Estimates, from a fitted model

# ML-estimated bulk modulus [GPa]; ML-estimated Young modulus [GPa]; ML-estimated highest Raman-active frequency [wavenumbers]; ML-estimated volume per atom [Å³ per atom]
Al₀.₈₂Ga₀.₁₈PO₄, 35.4, 69, 1211, 12.94
Sc₂PtF₁₀, 24.3, 51, 673, 13.78
Sr4Al3Fe6ClO17, 116, 130, 816, 12.81
KLaTl₄Te₆Se₂, 24.2, 29, 196, 33.6
BaNi₀.₄Ge₃.₆, 57, 80, 246, 22.8
Ir₀.₉₃Co₀.₀₇O₂ (P4₂/mnm, No. 136), 292, 250, 789, 10.60
Ni2Mo3C0.42N0.58, 341, 350, 622, 12.11
Sr₁₁Au₄Cl₂O₂₀, 92, 100, 693, 15.55